- ordered In<sub>0.5</sub>Al<sub>0.5</sub>As (I-42d), Cr substitutional on Al: an ML model of the study of a defect (r2SCAN+rVV10, against HSE06's band edges) (remark: further charges may be stable) defect formation enthalpy at mid-gap E<sub>F</sub> under the growth conditions most favourable to the defect 1.29 eV
- ZnCd<sub>2</sub>Te<sub>3</sub> (Cc), Cd-on-Zn antisite defect, in the growth regime where the defect forms most readily: ML-r2SCAN+rVV10 with HSE06 band edges (remark: further charges may be stable) formation energy with the Fermi level at midgap 0.00 eV
- Sn<sub>3</sub>Zn<sub>3</sub>Cu<sub>6</sub>Se<sub>4</sub>S<sub>8</sub> (Cm), Ag substitutional on Cu: an ML model of the study of a defect (r2SCAN, against HSE06's band edges) (remark: further charges may be stable) defect formation enthalpy at mid-gap E<sub>F</sub> under the growth conditions most favourable to the defect 0.20 eV
- ZrO2 (P21/c), Lu on Zr's site: an ML model of the study of a defect (r2SCAN, against HSE06's band edges, with one trapped carrier's self-interaction removed) (remark: further charges may be stable) defect formation enthalpy at mid-gap E<sub>F</sub> under the growth conditions most favourable to the defect -0.02 eV
- Cd2Sn2AsP3 (C2), Si on Sn's site: an ML model of the study of a defect (r2SCAN, against HSE06's band edges) (remark: further charges may be stable) defect formation enthalpy at mid-gap E<sub>F</sub> under the growth conditions most favourable to the defect 0.22 eV
- AlNaTe<sub>2</sub> (I-42d), Tl substitutional on Al: an ML model of the study of a defect (r2SCAN+rVV10, against HSE06's band edges, with one trapped carrier's self-interaction removed) (remark: further charges may be stable) defect formation enthalpy at mid-gap E<sub>F</sub> under the growth conditions most favourable to the defect 0.34 eV
- TeCO<sub>4</sub> (Cc), Pt substitutional on Te, in the growth regime where the defect forms most readily: ML-r2SCAN with HSE06 band edges (remark: further charges may be stable) formation energy with the Fermi level at midgap 1.88 eV
- AlCa<sub>3</sub>P<sub>3</sub> (P6<sub>3</sub>/m), native Al interstitial, in the growth regime where the defect forms most readily: ML-r2SCAN+rVV10 with HSE06 band edges (remark: further charges may be stable) formation energy with the Fermi level at midgap 1.57 eV
- Cu<sub>3</sub>PSe<sub>4</sub> (I-42m), Mn substitutional on Cu, in the growth regime where the defect forms most readily: ML-r2SCAN with HSE06 band edges (remark: further charges may be stable) formation energy with the Fermi level at midgap 0.74 eV
- ordered CuIn<sub>0.5</sub>Al<sub>0.5</sub>Te<sub>2</sub> (I-4), Sb substitutional on Te: an ML model of the study of a defect (r2SCAN+rVV10, against HSE06's band edges) (remark: further charges may be stable) defect formation enthalpy at mid-gap E<sub>F</sub> under the growth conditions most favourable to the defect 0.52 eV
- Fe2Hf2O5S2 (I4/mmm), S vacancy, in the growth that favours it most: ML-r2SCAN with HSE06 band edges (remark: further charges may be stable) formation energy with the Fermi level at midgap 1.49 eV
- Cu<sub>4</sub>Y<sub>2</sub>S<sub>5</sub> (P-4m2), Y-on-Cu antisite defect, in the growth regime where the defect forms most readily: ML-r2SCAN with HSE06 band edges (remark: further charges may be stable) formation energy with the Fermi level at midgap 2.99 eV
- PtNa<sub>2</sub>Se<sub>2</sub> (Cmc2<sub>1</sub>), N substitutional on Se, in the growth regime where the defect forms most readily: ML-r2SCAN with HSE06 band edges (remark: further charges may be stable) formation energy with the Fermi level at midgap 3.24 eV
- Al<sub>2</sub>SiO<sub>5</sub> (Pnma), B substitutional on Al, in the growth regime where the defect forms most readily: ML-r2SCAN with HSE06 band edges (remark: further charges may be stable) formation energy with the Fermi level at midgap 1.61 eV
- Ga<sub>2</sub>MgSiAs<sub>4</sub> (I-42m), Al substitutional on Mg, in the growth regime where the defect forms most readily: ML-r2SCAN with HSE06 band edges (remark: further charges may be stable) formation energy with the Fermi level at midgap 0.14 eV
- Zr3N4 (Pnma), Sc on Zr's site: an ML model of the study of a defect (r2SCAN, against HSE06's band edges) (remark: further charges may be stable) defect formation enthalpy at mid-gap E<sub>F</sub> under the growth conditions most favourable to the defect 1.12 eV
- MgP<sub>2</sub>O<sub>6</sub> (C2/c), H at an interstitial site, in the growth regime where the defect forms most readily: ML-r2SCAN with HSE06 band edges (remark: further charges may be stable) formation energy with the Fermi level at midgap 1.62 eV
- HfLaSbO<sub>6</sub> (P2<sub>1</sub>/m), Sn substitutional on Sb, in the growth regime where the defect forms most readily: ML-r2SCAN with HSE06 band edges (remark: further charges may be stable) formation energy with the Fermi level at midgap 0.39 eV
- BaZnGaO<sub>3</sub>F (P-6), S substitutional on F, in the growth regime where the defect forms most readily: ML-r2SCAN with HSE06 band edges (remark: further charges may be stable) formation energy with the Fermi level at midgap 1.76 eV
- ZrAl<sub>2</sub>O<sub>5</sub> (Cmcm), vacant Al site, in the growth regime where the defect forms most readily: ML-r2SCAN with HSE06 band edges (remark: further charges may be stable) formation energy with the Fermi level at midgap 1.97 eV
- Ba<sub>2</sub>SiO<sub>4</sub> (P2<sub>1</sub>/c), vacant O site, in the growth regime where the defect forms most readily: ML-r2SCAN with HSE06 band edges (remark: further charges may be stable) formation energy with the Fermi level at midgap 0.30 eV
- AgAuAl2O4 (P-6m2), La on Au's site, in the growth that favours it most: ML-r2SCAN with HSE06 band edges (remark: further charges may be stable) formation energy with the Fermi level at midgap 6.05 eV
- V<sub>2</sub>Mg<sub>3</sub>O<sub>8</sub> (R-3m), Al substitutional on Mg, in the growth regime where the defect forms most readily: ML-r2SCAN with HSE06 band edges (remark: further charges may be stable) formation energy with the Fermi level at midgap 0.04 eV
- FeAs<sub>2</sub>O<sub>4</sub> (P2<sub>1</sub>/c), Te substitutional on As: an ML model of the study of a defect (r2SCAN+rVV10, against HSE06's band edges) (remark: further charges may be stable) defect formation enthalpy at mid-gap E<sub>F</sub> under the growth conditions most favourable to the defect 1.69 eV